Surrogate-model predictions

Crystal	Method	Remark	Work of separation [J/m2]
P63/mmc Tl(0001) on R-3m Bi(01-15)	ML-r2SCAN+rVV10	-	0.69
tetragonal Mo3B2(201) on a cubic LuPd(110) substrate	ML-r2SCAN+rVV10	-	3.45
cubic ZrN(100) on a tetragonal Ir3Si(101) substrate	ML-r2SCAN+rVV10	-	3.39
hexagonal Ti(10-10) on a monoclinic NbTe2(20-1) substrate	ML-r2SCAN+rVV10	-	2.31
cubic ZrIr3(100) on a rhombohedral Al4C3(0001) substrate	ML-r2SCAN+rVV10	this method failed a lab check: work of separation	3.22
cubic HfB12(100) on a body-centered cubic W(100) substrate	ML-r2SCAN+rVV10	-	5.98
cubic FeRh(100) on a tetragonal Cu2ZnGeS4(001) substrate	ML-r2SCAN+rVV10	this method failed a lab check: work of separation	2.62
pyrochlore Bi2Ir2O7(111) on a rhombohedral Bi2Te2S(0001) substrate	ML-r2SCAN+rVV10	this method failed a lab check: work of separation	0.65
CoAl(110)/N-terminated ε-Fe2N-structured Ta2N(−12−11) interface	ML-r2SCAN+rVV10	this method has passed no lab check, and failed one on pairs that react	3.6
orthorhombic NiSi(001) on a WC-type ZrTe(11-20) substrate	ML-r2SCAN+rVV10	-	1.94
cubic TaN(100) on a hexagonal LiPd(0001) substrate	ML-r2SCAN+rVV10	-	2.77
413 MAX phase AlTi4N3(0001) on a bct In(110) substrate	ML-r2SCAN+rVV10	-	3.02